Surrogate-model predictions

## orthorhombic SrNbO3 (010)/tetragonal Hf3Te2 (001) interface
ML-predicted r2SCAN+rVV10 results
work of separation: 0.86 J/m²

## tetragonal TaTe4 (110)/tetragonal SnO2 (110) interface
ML-predicted r2SCAN+rVV10 results
remark: this method failed a lab check: work of separation
work of separation: 0.43 J/m²

## P63/mmc Dy(0001) on R-3m RbTbSe2(11-20)
ML-predicted r2SCAN+rVV10 results
remark: this method failed a lab check: work of separation
work of separation: 1.18 J/m²

## cubic ZrC (100)/cubic HfRu (110) interface
ML-predicted r2SCAN+rVV10 results
work of separation: 2.94 J/m²

## rhombohedral Ca2PI (10-14)/hexagonal BN (0001) interface
ML-predicted r2SCAN+rVV10 results
work of separation: 0.24 J/m²

## hexagonal Ho (0001)/tetragonal PdHg (110) interface
ML-predicted r2SCAN+rVV10 results
work of separation: 2.98 J/m²

## hcp Er (10-10)/tetragonal Ta4N5 (100) interface
ML-predicted r2SCAN+rVV10 results
work of separation: 3.77 J/m²

## cubic Si (111)/paraelectric BaAl2O4 (0001) interface
ML-predicted r2SCAN+rVV10 results
work of separation: 1.71 J/m²

## R3m Sb2TeSe2(0001) on 4H SiC(0001)B
ML-predicted r2SCAN+rVV10 results
work of separation: 0.67 J/m²

## tetragonal Mo5Si3 (101)/tetragonal FePd (101) interface
ML-predicted r2SCAN+rVV10 results
work of separation: 3.93 J/m²

## rock-salt TbAs (100)/wurtz-kesterite Ag2ZnSiS4 (010) interface
ML-predicted r2SCAN+rVV10 results
remark: this method failed a lab check: work of separation
work of separation: 0.6 J/m²

## P-3m1 TiSe2(0001) on P63/mmc NiAs(10-11)
ML-predicted r2SCAN+rVV10 results
work of separation: 1.02 J/m²